Estimates, from a fitted model

For each compound: ML-estimated optical dielectric constant; ML-estimated Young's modulus [GPa]
Fe2Se4Tb: 10.1 57
NiO0.96S0.04: 5.5 230
Ga2S4Sr: 4.85 61
MgRb2S4Si: 3.51 25
Sr0.6Mg0.4Cl2: 2.82 36
CaSnP2: 8.7 52
Cd0.85Zn0.15As2: 11.0 58
Br6Cl3K5Re: 2.85 17
MnTl2SiTe4: 10.7 27
AgAs2CdLa (P-3m1, no. 164): 14.2 80
Ca3F12GdK3: 1.99 63
CoO4Sc2: 4.00 200
Ba2BiInO5: 4.59 100
AlCu2O4: 6.6 190
Fe4NiP12: 19.6 310
O6Rh2Te: 6.6 230